{"compound": "InxGa1−xSb (x = 0.4375)–InxAl1−xSb (x = 0.5) heterointerface, (110) orientation, at the in-plane lattice constant of GaSb", "method": "ML-HSE06 with spin–orbit coupling", "remark": "this method failed a lab check", "conduction band offset of In0.5Al0.5Sb with respect to In0.4375Ga0.5625Sb [eV]": 0.3}
{"compound": "MgNb3CuAs2O12", "space_group": "P21/c, #14", "method": "ML-r2SCAN meta-GGA", "predicted Eg [eV]": 1.0}
{"compound": "a-Ge0.62Ti0.25Ta0.13Ox", "method": "ML-r2SCAN meta-GGA", "remark": "a learned potential made the glass", "εs": 10}
{"compound": "CuSi6GeTe11", "space_group": "I-42d, #122", "method": "ML-r2SCAN meta-GGA", "free-carrier plasma frequency [eV]": 1.4}
{"compound": "Ca2Sc3Tl6Sn2F23", "space_group": "R-3", "method": "ML-r2SCAN0", "high-frequency dielectric constant ε∞": 2.8}
{"compound": "Fm-3m CaO(100) with a P21/m HfTe3(001) overlayer", "method": "ML-r2SCAN+rVV10 with HSE06 band edges", "remark": "this method failed a lab check", "Schottky barrier to the conduction band [eV]": 4.5}
{"compound": "TiMn4Bi4S6O14", "space_group": "P21/c", "method": "ML-r2SCAN meta-GGA", "CBM effective mass [m0]": 1.8}
{"compound": "amorphous Zn46Se28In26 oxide", "method": "ML-r2SCAN+rVV10", "remark": "a learned potential made the glass", "E [GPa]": 76}
{"compound": "magnesium metaphosphate", "space_group": "C2/c, #15", "system": "oxygen interstitial (O(i))", "method": "ML-HSE06 hybrid DFT", "remark": "further charges may be stable", "trap level Et − Ev (+1/0) [eV]": 1.5}
{"compound": "a-SiHfOx (Si:Hf = 68:32)", "method": "ML-r2SCAN meta-GGA", "remark": "a learned potential made the glass", "εs": 6.6}
{"compound": "a-Ta0.55Si0.25Ti0.15B0.05Ox", "method": "ML-r2SCAN+rVV10", "remark": "a learned potential made the glass", "E [GPa]": 82}
{"compound": "Ca4Ni4Ir7Pd", "space_group": "R3m", "method": "ML-r2SCAN meta-GGA", "free-carrier plasma frequency [eV]": 2.8}
{"compound": "amorphous Hf54La25Fe21 oxide", "method": "ML-r2SCAN+rVV10", "remark": "a learned potential made the glass", "formation energy per atom (E_form) [eV atom⁻¹]": -3.5}
{"compound": "InxAl1−xN (x = 0.125)–Mg0.25Cd0.0625Zn0.6875O heterointerface, (10−10) orientation, at the in-plane lattice constant of ZnO", "method": "ML-HSE06 with spin–orbit coupling", "remark": "this method failed a lab check", "valence band offset of In0.125Al0.875N with respect to Mg0.25Cd0.0625Zn0.6875O [eV]": -0.2}
{"compound": "a-As0.51Se0.46Ge0.03", "method": "ML-r2SCAN+rVV10", "remark": "a learned potential made the glass", "material density [g/cc]": 4.5}
{"compound": "MgPd on Si(111), with Al segregated at the interface", "method": "ML-r2SCAN with HSE06 band edges", "remark": "this method failed a lab check", "Schottky barrier to the conduction band [eV]": 0.6}
{"compound": "amorphous titanium aluminum silicon oxynitride (Ti0.55Al0.26Si0.19O1.337N0.355)", "method": "ML-r2SCAN meta-GGA", "remark": "a learned potential made the glass", "predicted electronic band gap taking tail states into account [eV]": 2.2}
{"compound": "Ba2Al7Ga3Fe2Mo6", "space_group": "P3m1, #156", "method": "ML-r2SCAN meta-GGA", "free-carrier plasma frequency [eV]": 1.9}
{"compound": "β-Al0.25In0.5Ga1.25O3–β-AlxIn1−xGaO3 (x = 0.5) heterointerface, (010) orientation, at the in-plane lattice constant of β-Al0.75Ga1.25O3", "method": "an ML model of a dielectric-dependent hybrid with spin–orbit coupling", "remark": "this method failed a lab check", "conduction band offset of β-Al0.5In0.5GaO3 with respect to β-Al0.25In0.5Ga1.25O3 [eV]": 0.2}
{"compound": "CoAlO3", "space_group": "P63/mmc, #194", "method": "ML-r2SCAN meta-GGA", "remark": "without LO-TO splitting", "ω_max(Γ) [cm-1]": 811}
{"compound": "KBa2NbO4(O2)", "space_group": "Pnma", "system": "(111) surface", "method": "ML-r2SCAN meta-GGA", "surface formation energy [J/m2]": 0.5}
{"compound": "amorphous SiO2/HfO2 with an oxide layer of 50% Ga and 50% Sr, at 10.9×10¹⁴ cations/cm²", "method": "ML-r2SCAN meta-GGA", "remark": "a learned potential made the glass; this method failed a lab check; the HfO2 is largely crystalline", "threshold voltage shift [V]": -0.62}
{"compound": "beryllium diphosphide", "space_group": "P43212, #96", "system": "substitutional carbon on the phosphorus site (C(P)), in the growth that favours it most", "method": "ML-r2SCAN with HSE06 band edges", "remark": "further charges may be stable", "energy of defect formation with the Fermi level at the gap centre [eV]": 1.8}
{"compound": "monolayer ZrS2 on Cd(0001)", "method": "ML-r2SCAN+rVV10 with HSE06 band edges", "remark": "this method failed a lab check", "Schottky barrier to the conduction band [eV]": 0.3}